Estimated by a model fitted to DFT

Fd-3m LaNi2(111) on P63/mmc Hf2S(0001) | ML-predicted r2SCAN+rVV10 | work per unit area to separate the interface into two free surfaces: 2.79 J/m²
I4/m Nb₂₁S₈ (110)/Fm3̄m Al (110) | ML-predicted r2SCAN+rVV10 | work per unit area to separate the interface into two free surfaces: 3.89 J/m²
C2/c Cu6Sn5(100) on P21/m NbSe3(001) | ML-predicted r2SCAN+rVV10 | work per unit area to separate the interface into two free surfaces: 0.82 J/m²
Fm-3m Ag(110) on I41md NbAs(001) | ML-predicted r2SCAN+rVV10 | work per unit area to separate the interface into two free surfaces: 2.72 J/m²
Imm2 Cu₂GeTe₃ (010)/P6₃/mmc Ru (101̄1) | ML-predicted r2SCAN+rVV10 | work per unit area to separate the interface into two free surfaces: 2.37 J/m²
Fm3̄m Al (110)/I4/m Ga₂Te₅ (100) | ML-predicted r2SCAN+rVV10 (remark: this method failed a lab check: work of separation) | work per unit area to separate the interface into two free surfaces: 0.79 J/m²
P63/mmc MnSb(10-10) on Pbcn Rh2O3(001) | ML-predicted r2SCAN+rVV10 (remark: this method failed a lab check: work of separation) | work per unit area to separate the interface into two free surfaces: 2.3 J/m²
Fm3̄m Au (100)/Fd3̄m LaMg₂ (100) | ML-predicted r2SCAN+rVV10 | work per unit area to separate the interface into two free surfaces: 3.06 J/m²
P4/mmm MnPt(110) on Pm-3m ZrRu(110) | ML-predicted r2SCAN+rVV10 | work per unit area to separate the interface into two free surfaces: 4.11 J/m²
Im3̄m Na (110)/P2₁2₁2₁ KAs (001) | ML-predicted r2SCAN+rVV10 (remark: this method failed a lab check: work of separation) | work per unit area to separate the interface into two free surfaces: 0.27 J/m²
Immm CsS (010)/Fd3̄m Si (111) | ML-predicted r2SCAN+rVV10 | work per unit area to separate the interface into two free surfaces: 0.87 J/m²
Fm3̄m Al (100)/Pm3̄m ScPt (111) | ML-predicted r2SCAN+rVV10 | work per unit area to separate the interface into two free surfaces: 3.04 J/m²
Fm3̄m Ir (111)/P6₂22 NbGe₂ (101̄1) | ML-predicted r2SCAN+rVV10 | work per unit area to separate the interface into two free surfaces: 4.09 J/m²
P6̄2m Pd₂Si (0001)/R3̄m Th₃N₄ (0001) | ML-predicted r2SCAN+rVV10 (remark: this method failed a lab check: work of separation) | work per unit area to separate the interface into two free surfaces: 2.11 J/m²
P6/mmm TiB₂ (101̄2)/Cmcm CaAg (111) | ML-predicted r2SCAN+rVV10 | work per unit area to separate the interface into two free surfaces: 2.31 J/m²
P6/mmm LaGa₂ (0001)/Fm3̄m AcH₂ (111) | ML-predicted r2SCAN+rVV10 | work per unit area to separate the interface into two free surfaces: 2.15 J/m²